Approximate values from a learned model for possibly hypothetical materials.

According to ML-r2SCAN meta-GGA, BaV<sub>2</sub>O<sub>6</sub> (#147) has a shear modulus μ of 32 GPa.

According to ML-r2SCAN meta-GGA, BaGeCd (#62) has an electrical resistivity at 300 K of 113 μΩ cm.